Please note that all values here are machine-learned estimates of the indicated method's results, not actual calculations or measurements. Some random noise has been added.

Estimated complex binding energy for neutral defects (isolated defects minus complex) for a Se substitutional on P paired with a Pt substitutional on Ga in zinc-blende GaP (ML-predicted DFT-HSE06): about 0.41 eV.
Note on the W–H complex (W<sub>i</sub>–H<sub>N</sub>) in boron nitride (BN) (#216): binding energy E<sub>b</sub> (positive if bound) for neutral pair from neutral constituents with ML-predicted DFT-HSE06 is 6.9 eV.
Next is In on Ge's site next to interstitial Fe in diamond-cubic Ge (Fd-3m), where ML-predicted DFT-HSE06 puts the association energy (neutral pair from neutral constituents, positive if bound) at 0.91 eV.
Result for an interface holding 3.7 atoms/nm² of F between Au (001) and TiN (001) (rock salt structure) (remark: not checked against measurements), ML-predicted DFT-r2SCAN level, film-substrate work of separation (including relaxation, with the impurity remaining on the surface where it is more stable): about 0.1 J m⁻².
In the ML-predicted DFT-r2SCAN description of one W atom in an interstitial position in the interfacial region of TiRh3/Si (100) (remark: an idealized interface), the segregation energy per dopant atom is -2.3 eV.
For Ni (001) bonded to TaN (001) (rock salt structure) with H at a dose of 2.1e14 cm^-2 in between (remark: this method has passed no lab check, and failed one on pairs that react), the interfacial work of separation (both surfaces relaxed, impurity retained by the one that binds it more strongly) expected from ML-predicted r²SCAN+rVV10 is 3.5 J m⁻².
With ML-predicted r²SCAN+rVV10, the work of separation (relaxed, with the impurity staying on whichever surface gives the lower energy) for Pt (111) deposited over Mg at 2/3 monolayer coverage on La-terminated La2SiO5 (010) (X1 oxyorthosilicate structure) (remark: this method failed a lab check: a work of adhesion's change between two substrates) is about 1.7 J m⁻².
The impurity-modified work of separation obtained with ML-predicted DFT-r2SCAN for a film of Ag (001) on SnO2 (101) (rutile structure) with F at a dose of 5.5e14 cm^-2 at the interface (remark: not checked against measurements) is 1.5 J m⁻².
In this work, the E$_{bind}$ (neutral pair from neutral constituents, positive = bound) for Al on Ge's site next to Sr on Ge's site in diamond-cubic Ge (Fd-3m) at the ML-predicted DFT-HSE06 level is 1.0 eV.
Next is a vacancy decorated with one S and one Bi on adjacent substitutional sites in diamond-cubic Ge (Fd-3m), where ML-predicted DFT-HSE06 puts the total binding energy (energy released on assembling the neutral cluster from isolated neutral defects) at 4.06 eV.
In the case of a cluster of one Te substituted next to a vacancy in diamond cubic Si (Fd-3m) after capturing a single Nb interstitial, the interstitial binding energy (relative to the existing neutral cluster and a distant neutral interstitial, positive if bound) from ML-predicted DFT-HSE06 is about 3.3 eV.
With ML-predicted DFT-r2SCAN, the minimum segregation energy (interface minus semiconductor interior, at the most favourable site) for Ga on a host lattice site at the junction of a-Ga2O3 and Ge (100) (remark: an idealized interface; a learned potential made the glass) is -0.2 eV.
ML-predicted DFT-r2SCAN | an interface between a-SiO2 and Si (100) containing interstitial H (remark: an idealized interface; a learned potential made the glass) | segregation energy (minimum dopant energy over interface sites minus its energy within the semiconductor) | -0.8 eV
Property: dopant segregation energy (best interface site relative to the semiconductor interior, negative if the interface is preferred); system: substitutional Mg at the Lu5Si3/Si (100) interface (remark: an idealized interface); ML-predicted DFT-r2SCAN value: -2.9 eV.
The ML-predicted DFT-HSE06 value of the binding energy (positive if they attract) (between neutral defects) for a substitutional Be impurity at the La site neighboring a substitutional Se impurity at the O site (Be_La–Se_O) in rhombohedral perovskite lanthanum aluminate is about 2.5 eV.
